Task: estimate the ML-r²SCAN+rVV10 result for orthorhombic AsPb$_{2}$S$_{7}$SnSr$_{2}$ (Amm2).
Answer: mean electron mass 1.4 electron masses

Q: What does ML-r2SCAN give for the (1-22) surface of Mg2Sn3O8 (P-1)?
A: The surface energy is 1.2 J/m².

Q: What does ML-RPBE give for a (10$\bar{1}$) slab of monoclinic As$_{2}$PdPtSe$_{2}$ (P2/m)?
A: The adsorption energy of H by RPBE is -0.1 eV.

Task: estimate the ML-r2SCAN result for Be$_{2}$Fe/CdZnTe$_{2}$(001).
Answer: interface energy 1.9 J/m²